Formula & Space group & Method & Maximum thickness-mode electromechanical coupling coefficient k_t² [%] \\
\hline
Mg6Fe6Co3Sb4O13F5 & R3 & ML-r²SCAN+U and HSE06 & 0.5 \\
Ca2YInS5 & Cmc21 & ML-r²SCAN+rVV10 and r²SCAN & 7.1 \\
InAsO3 & R3m & ML-r2SCAN meta-GGA & 8.8 \\
trigonal RaSbAsO₆ & No. 149 & ML-r2SCAN meta-GGA & 0.1 \\
monoclinic GdLiP₂O₇ & No. 4 & ML-r2SCAN meta-GGA & 0.9 \\
orthorhombic Ba₂OS & No. 31 & ML-r²SCAN+rVV10 and r²SCAN & 7.0 \\
orthorhombic BaCuS₂O₆ & No. 31 & ML-r²SCAN and HSE06 & 0.9 \\
orthorhombic sodium tantalum aluminum sulfide Na₂TaAlS₄ & No. 44 & ML-r2SCAN meta-GGA & 1.1 \\
orthorhombic Al₃PS₃ & No. 31 & ML-r²SCAN+rVV10 and r²SCAN & 0.9 \\
Ca4P2Se & I-42d & ML-r²SCAN+rVV10 and r²SCAN & 1.0 \\
orthorhombic barium hafnium oxide Ba₃Hf₂O₇ & No. 36 & ML-r2SCAN meta-GGA & 1.4 \\
cubic beryllium sulfide BeS & No. 216 & ML-r2SCAN meta-GGA & 0.6 \\
SiO(SeO3) & P21 & ML-r2SCAN meta-GGA & 5.7 \\
ZrZn3PtO7 & P43 & ML-r2SCAN meta-GGA & 0.2 \\
La6CdGe2S14 & P3 & ML-r2SCAN meta-GGA & 2.3 \\
trigonal lanthanum nickel tin selenide La₆NiSn₂Se₁₄ & No. 143 & ML-r²SCAN and PBEsol+U & 5.2 \\